Rb2W3O12Te in P6_3, hexagonal
functional: ML-DFT-r2SCAN
hole effective mass: 7.6 m0

NiLu4CaGe2O12 in Cmcm, orthorhombic
functional: ML-r2SCAN+U
hole effective mass: 3.6 m0

non-crystalline tantalum-germanium-selenium (72 at.% Ta, 20 at.% Ge and 8 at.% Se)
functional: ML-r2SCAN with HSE06's shift
remark: a learned potential made the glass; this method failed a lab check
predicted band gap energy by the Tauc method: 2.77 eV

RaBaSi3O8 in Ibam, orthorhombic
functional: ML-r2SCAN+rVV10
hole effective mass: 4.7 m0

Co2CaSi2 in I4/mmm, tetragonal, neutral Ca vacancy, Ca-rich
functional: ML-DFT-r2SCAN
E_form: 3.75 eV

Y4SbS2 in Cmcm, orthorhombic
functional: ML-r2SCAN+rVV10
bulk modulus B_0: 83 GPa

interface of LaScxIn1−xO3 (x = 0.25) with Ba0.5Sr0.5Hf0.75Sn0.25O3, coherently strained to (001)-oriented AgSbO3
functional: an ML model of a dielectric-dependent hybrid+SOC
remark: this method failed a lab check
conduction band offset of the second layer with respect to the first layer: 0.23 eV

non-crystalline Al-La-P-O (cation ratio Al:La:P = 53:31:16)
functional: ML-r2SCAN with HSE06's shift
remark: a learned potential made the glass; this method failed a lab check
predicted band gap energy by the Tauc method: 6.32 eV